Estimated by a model fitted to DFT

Crystal, Functional, Remark, Ideal work of separation [J m-2]
R-3m SrSn2As2(0001)/Fm-3m Co(111) stack, surrogate r²SCAN+rVV10, -, 1.5
P-62m CaAgAs(0001)/Fm-3m Cs2SnCl6(111) stack, surrogate r²SCAN+rVV10, -, 0.82
P63/mmc MnTe(0001)/P-6m2 InSe(0001) stack, surrogate r²SCAN+rVV10, -, 0.25
Fm-3m Ir(111)/P-3m1 Pr2O3(0001) stack, surrogate r²SCAN+rVV10, this method failed a lab check: work of separation, 1.85
P4132 Ta3Al2C(100) on Pnma BaBr2(100), surrogate r²SCAN+rVV10, this method failed a lab check: work of separation, 0.88
P-4m2 Ga2AsP(001) [zincblende (100)] on Pnma LaScO3(100), surrogate r²SCAN+rVV10, -, 1.04
Fm-3m NiSi2(110) on P63/mmc Ru(10-10), surrogate r²SCAN+rVV10, -, 4.23
Im-3m V(110)/I4/mmm Pt2Si(100) stack, surrogate r²SCAN+rVV10, -, 4.72
P63/mmc PtSb(10-10) on Pm-3m TmAu(110), surrogate r²SCAN+rVV10, -, 2.11
Fddd TiSi2(010)/P63/mmc Cr2AlC(0001) stack, surrogate r²SCAN+rVV10, -, 4.64
Fddd TiSi2(001)/Pnma LaFeO3(110) stack, surrogate r²SCAN+rVV10, this method failed a lab check: work of separation, 1.39
Pm-3n Mo3Si(111)/Pm-3m HfRu(111) stack, surrogate r²SCAN+rVV10, -, 4.68
I4/mcm W2B(001)/Pm-3m TbMg(100) stack, surrogate r²SCAN+rVV10, -, 4.13
P63/mmc Ti2GaC(0001) on P4/mbm YB4(110), surrogate r²SCAN+rVV10, -, 4.54
Pm-3m ErMg(100)/P6422 TaSi2(10-11) stack, surrogate r²SCAN+rVV10, -, 3.32
CuAu(101) on Y-ended YB2(11−21) (aluminium diboride structure), surrogate r²SCAN+rVV10, "this method has passed no lab check, and failed one on pairs that react", 2.51
Fm-3m TaN(100)/P42/mmc PtS(101) stack, surrogate r²SCAN+rVV10, this method failed a lab check: work of separation, 2.23
Pm-3m YMg(100) on Pnma Sb2Se3(100), surrogate r²SCAN+rVV10, this method failed a lab check: work of separation, 3.61
P6222 NbGe2(0001)/P4/mmm NbIr(101) stack, surrogate r²SCAN+rVV10, -, 4.2
P-3m1 AgScSe2(10-12)/P63/mmc BaAgP(10-12) stack, surrogate r²SCAN+rVV10, -, 1
Fm-3m Co2MnGa(110)/P213 PdGa(110) stack, surrogate r²SCAN+rVV10, -, 3.26
Pm-3m PrB6(111)/R-3m Sb(0001) stack, surrogate r²SCAN+rVV10, -, 0.53
P4/mmm MnIr(101)/P4/mmm CoPt(101) stack, surrogate r²SCAN+rVV10, -, 4.57
P63/mmc Zr(0001) on I-42d CdSnAs2(110), surrogate r²SCAN+rVV10, this method failed a lab check: work of separation, 2.6